# ML estimates for real and hypothetical materials (not first-principles results)

ML-hybrid DFT (HSE06) predicts that the point defect V_Li in NaSe·2H2O (P21/c, No. 14) (remark: further charges may be stable) has a (-1/0) level relative to the valence band maximum of 0.90 eV.
ML-HSE06 + spin-orbit coupling predicts that the silicon/ZnxCd1−xS (x = 0.625) heterojunction (substrate: Si0.5Ge0.5(001)) (remark: this method failed a lab check) has a CBM of Zn0.625Cd0.375S relative to Si of 0.26 eV.
ML-r2SCAN+rVV10 predicts that non-crystalline Ge7Sb9Te84 (remark: a learned potential made the glass) has an energy of formation ΔE_f of 0.08 eV atom⁻¹.
ML-r2SCAN+rVV10 predicts that C8H9BrN2O4 (P-1) has a conduction-band effective mass of 7.3 mₑ.
ML-HSE06 + spin-orbit coupling gives the AlxGa1−xP (x = 0.1875)/Al0.8125Ga0.1875As0.6875Sb0.3125 heterojunction (substrate: Al0.3125Ga0.6875P(001)) (remark: this method failed a lab check) a VBM of Al0.1875Ga0.8125P relative to Al0.8125Ga0.1875As0.6875Sb0.3125 of -0.96 eV.
ML-r2SCAN+rVV10 predicts that amorphous Ge59Sn14S27 (remark: a learned potential made the glass) has an energy of formation ΔE_f of -0.05 eV atom⁻¹.
ML-DFT (r2SCAN) predicts that non-crystalline (SiO2)0.953(Al2O3)0.031(B2O3)0.016 (remark: a learned potential made the glass) has a static relative permittivity ε_r of 3.87.
ML-r2SCAN+U+rVV10 predicts that SiPoO3 (R-3) has a shear modulus of 37.4 GPa.
ML-DFT (r2SCAN) predicts that non-crystalline Co36Mo13B36N15 (remark: a learned potential made the glass) has a density of 7.36 g/cm3.
ML-DFT (r2SCAN) predicts that the Sc–Ge exchange defect in Sc4Ge3O12 (P1, No. 1) (charge: 0) has a formation energy of a pair of neighbouring anti-site defects of 1.44 eV.
ML-HSE06 + spin-orbit coupling gives Zn0.375Cd0.625Se/Zn0.75Mg0.25S on Zn0.5625Mg0.4375S(001) (remark: this method failed a lab check) a VBM of Zn0.375Cd0.625Se relative to Zn0.75Mg0.25S of 1.08 eV.
ML-DFT (r2SCAN) predicts that non-crystalline (SiO2)0.772(B2O3)0.087(MgO)0.141 (remark: a learned potential made the glass) has a static relative permittivity ε_r of 4.40.